Surrogate-model predictions

cubic ThRh₃ (100)/orthorhombic YSi (010)
functional: estimated r2SCAN+rVV10
work of separation: 3.74 J/m²

cubic InSb (100)/cubic YNiBi (100)
functional: estimated r2SCAN+rVV10
work of separation: 1.83 J/m²

trigonal Ce₂N₂Se (011̄1)/trigonal BaMg₂Sb₂ (101̄1)
functional: estimated r2SCAN+rVV10
work of separation: 0.8 J/m²

hexagonal Hf₅Al₃N (0001)/rhombohedral Bi₂Se₃ (0001)
functional: estimated r2SCAN+rVV10
remark: this method failed a lab check: work of separation
work of separation: 2.06 J/m²

cubic VN (100)/tetragonal SnO₂ (101)
functional: estimated r2SCAN+rVV10
remark: this method failed a lab check: work of separation
work of separation: 2 J/m²

C2/m Pt3Si(11-1) on P-3m1 BaMg2Sb2(10-11)
functional: estimated r2SCAN+rVV10
remark: this method failed a lab check: work of separation
work of separation: 1.74 J/m²

cubic HfC (100)/trigonal CaMg₂Sb₂ (0001)
functional: estimated r2SCAN+rVV10
remark: this method failed a lab check: work of separation
work of separation: 0.92 J/m²

tetragonal Cu₂HgSiTe₄ (001)/orthorhombic LaAsTe (101)
functional: estimated r2SCAN+rVV10
work of separation: 0.54 J/m²

orthorhombic LaRh (010)/cubic Ni (100)
functional: estimated r2SCAN+rVV10
work of separation: 2.85 J/m²

cubic Al (110)/monoclinic Pt₆Si₅ (001)
functional: estimated r2SCAN+rVV10
work of separation: 2.8 J/m²

cubic PrB₆ (111)/monoclinic NbSb₂ (001)
functional: estimated r2SCAN+rVV10
work of separation: 2.16 J/m²

cubic YAg (111)/tetragonal FeGa₃ (111)
functional: estimated r2SCAN+rVV10
remark: this method failed a lab check: work of separation
work of separation: 2.69 J/m²